Values estimated by a neural network for real and hypothetical materials (not calculations)

Calculations on phosphorus dissolved at low concentration in fcc nickel with ML-r2SCAN yield a solution energy E_sol (elemental solute reference) of -0.93 eV.

Calculations on phosphorus dissolved at low concentration in Nb (niobium) (space group No. 229) with ML-r2SCAN yield a solution energy E_sol (elemental solute reference) of -1.41 eV.

Calculations on germanium dissolved at low concentration in C (carbon) (space group No. 194) with ML-r2SCAN+rVV10 yield a solution energy E_sol (elemental solute reference) of 6.00 eV.

With ML-r2SCAN+rVV10, we obtain for a dilute Ge solute in Sb (space group R-3m) a solution energy E_sol (elemental solute reference) of 0.27 eV.